ML-r2SCANh predicts that Pb3Ba3MoO6(PO4)2 (space group P321) has a low-frequency dielectric constant of 18.

ML-r2SCAN with hybrid band edges gives amorphous Zr₀.₈Ta₀.₂O₂.₁ on top of InP (remark: a learned potential made the glass; this method failed a lab check) an electron injection barrier of 2.0 eV.

an ML model of a learned potential predicts that amorphous Sb7Ge5Ga2Se86 has a density ρ of 4.3 g/cc.

ML-r2SCAN+rVV10 with HSE06 band edges predicts that MoTe₂ monolayer supported on AuAl₂ (111) (remark: this method failed a lab check) has an electron injection barrier of 0.5 eV.

ML-r2SCAN+rVV10 with HSE06 band edges gives trigonal CaMg₂Sb₂ (0001) on a monoclinic SrSiO₃ (101̄) substrate a band offset VBM(film) − VBM(substrate) of 4.8 eV.

ML-r²SCAN predicts that the MgRh/GaN (101̄0) metal-semiconductor junction has an areal energy density of the interface of 1.3 J m-2.

ML-r²SCAN gives La₈Co₃Ge₂N₆ (space group Pm) a shear elastic modulus of 43 GPa.

ML-HSE06 + spin-orbit coupling predicts that InP/ZnS0.375Te0.625 on InP(001) (remark: this method failed a lab check) has a band offset CBM(second layer) − CBM(first layer) of 0.6 eV.

ML-r2SCAN+rVV10 predicts that amorphous In-Ga-O (cation ratio In:Ga = 97:3) (remark: a learned potential made the glass) has a density ρ of 6.9 g/cc.

ML-r²SCAN predicts that the MgSO₄(010) surface (space group P1̄) has a VBM depth below vacuum of 7.7 eV.

ML-r²SCAN predicts that the TiB₂/InP (110) metal-semiconductor junction has an areal energy density of the interface of 2.1 J m-2.

ML-r²SCAN predicts that the Ti₃AlC₂/AlSb (110) metal-semiconductor junction has an areal energy density of the interface of 0.1 J m-2.